Estimated by a model fitted to DFT

compound, system, theory, remark, result
cubic BN, V_N defect adjacent to the F interstitial, estimated HSE06, shallow levels aren't counted, thermodynamic +2/+1 level above the valence band 1.46 eV
monoclinic HfO2, Cu interstitial beside an O vacancy, surrogate HSE06, shallow levels aren't counted, location of ε(+4/+3) above the valence band edge 1.53 eV